Estimates, from a fitted model

# ML-estimated heat conductivity [W/(m K)]; ML-estimated highest phonon frequency [cm⁻¹]; ML-estimated formation enthalpy [eV/atom]
SrMg(CO$_{3}$)$_{2}$ | 3.14, 1500, -2.43
Sr$_{3}$Sc$_{2}$Te$_{2}$Se$_{4}$ | 1.25, 270, -1.98
Ca$_{0.754}$Ni$_{0.25}$Mg$_{0.982}$Fe$_{0.011}$Mn$_{0.003}$C$_{2}$O$_{6}$ | 4.48, 1500, -2.26
Lu$_{2}$PtCCl$_{6}$ | 1.34, 910, -1.66
Tb$_{2}$Sn$_{9}$Ge$_{5}$Co$_{25}$ | 7.1, 320, -0.23
Cs7Fe3PbF15 | 0.72, 470, -2.77
Co0.8692Cd0.1308O | 4.09, 530, -1.27
Ca$_{0.01}$CoO$_{2.5}$Sr$_{0.99}$ | 2.82, 660, -2.13
Ba$_{0.92}$Be$_{0.08}$Te | 1.98, 200, -1.88
Lu$_{2}$GeO$_{5}$ | 4.23, 860, -3.23
Ru$_{4}$Si$_{3}$S$_{12}$ | 6.1, 550, -0.66
YbZr$_{2}$Te$_{5}$ | 1.12, 200, -1.21
PrNi$_{4}$Sb$_{12}$ | 10.1, 230, -0.32
K2Rb3LaTe4 | 0.70, 150, -1.34
Na$_{3}$LuScI$_{9}$ | 0.52, 230, -1.44
BaGd$_{2}$Ge$_{3}$O$_{10}$ (P2$_{1}$/m) | 1.90, 860, -2.78
SrFe$_{2}$Se$_{3}$ | 1.85, 280, -0.98
Li$_{6}$CaLu$_{3}$Al$_{4}$H$_{29}$ | 2.93, 1700, -0.37
Ag0.2Te0.8 | 6.5, 160, -0.02
CaLa2PtO6 | 2.71, 660, -2.84
Si$_{0.0795}$Sn$_{4}$B$_{2.5705}$ | 22.4, 630, 0.05
ZnAs$_{3}$ | 2.68, 270, -0.15
Ba10HfB6O21 | 1.56, 1300, -3.16
CS | 7.1, 1500, 0.37
P$_{0.75}$Si$_{0.25}$ | 21.8, 540, -0.18
Ag$_{0.7}$Tl$_{0.3}$NdS$_{2}$ | 0.79, 290, -1.56
IBr3 | 0.76, 240, -0.16
Zn$_{0.6}$Ni$_{0.4}$O | 6.8, 530, -1.56
MgGeP1.3As0.7 | 10.3, 390, -0.37
LaO$_{2}$ | 6.0, 690, -3.27
Ho$_{2}$CdGe$_{2}$ | 14.5, 230, -0.77
Cs$_{3}$BiBr$_{6}$ (cesium hexabromobismuthate(III)) | 0.291, 160, -1.55